Surrogate-model predictions

We ran ML-estimated HSE06 hybrid DFT on interstitial H next to interstitial Ni in HfO2 (Pca21) (remark: shallow levels aren't counted) and found that its (3+/2+) level relative to the valence band maximum is 2.26 eV. When a defect pair of a platinum atom occupying a carbon lattice site and a nitrogen atom occupying a carbon lattice site in 4H-SiC is calculated with ML-predicted HSE06 hybrid DFT (remark: shallow levels aren't counted), the (3+/2+) level relative to the valence band maximum is 0.3 eV. We ran ML-predicted HSE06 hybrid DFT on a defect pair of a titanium atom occupying a zirconium lattice site and a phosphorus atom occupying an oxygen lattice site in monoclinic ZrO2 (remark: shallow levels aren't counted) and found that its (3+/1-) level relative to the valence band maximum is 2.68 eV. We ran surrogate HSE06 hybrid DFT on a defect pair of chromium at an interstitial site and a lutetium atom occupying a silicon lattice site in sinoite (Si2N2O) (remark: shallow levels aren't counted) and found that its (0/1-) level relative to the valence band maximum is 4.44 eV. We ran surrogate HSE06 hybrid DFT on a defect pair of a manganese atom occupying a silicon lattice site and a lanthanum atom occupying a silicon lattice site in β-Si3N4 (P63/m) (remark: shallow levels aren't counted) and found that its (0/1-) level relative to the valence band maximum is 1.88 eV. We ran ML-predicted HSE06 hybrid DFT on Fe on Al's site next to Li on Al's site in alpha-Al2O3 (R-3c) (remark: shallow levels aren't counted) and found that its (3+/2+) level relative to the valence band maximum is 0.08 eV. When a defect pair of interstitial boron and a niobium atom occupying a boron lattice site in h-BN (P63/mmc) is calculated with ML-predicted HSE06 hybrid DFT (remark: shallow levels aren't counted), the (2+/1+) level relative to the valence band maximum is 1.38 eV. When a defect pair of vanadium at an interstitial site and the vacancy in diamond cubic Si (Fd-3m) is calculated with surrogate HSE06 hybrid DFT (remark: shallow levels aren't counted), the (0/1-) level relative to the valence band maximum is 0.76 eV. We ran ML-HSE06 hybrid DFT on a defect pair of a scandium atom occupying an aluminum lattice site and a calcium atom occupying an aluminum lattice site in w-AlN (remark: shallow levels aren't counted) and found that its (1+/0) level relative to the valence band maximum is 0.51 eV. We ran ML-HSE06 hybrid DFT on Ga on N's site next to P on N's site in wurtzite GaN (P63mc) (remark: shallow levels aren't counted) and found that its (1-/2-) level relative to the valence band maximum is 3.09 eV. We ran estimated HSE06 hybrid DFT on a defect pair of sodium at an interstitial site and a selenium atom occupying an oxygen lattice site in alpha-quartz SiO2 (remark: shallow levels aren't counted) and found that its (1+/1-) level relative to the valence band maximum is 6.19 eV. We ran ML-estimated HSE06 hybrid DFT on Ba on Zr's site next to Li on Zr's site in HfZrO4 (Pc) (an ordered alloy) (remark: shallow levels aren't counted) and found that its (1-/3-) level relative to the valence band maximum is 1.89 eV.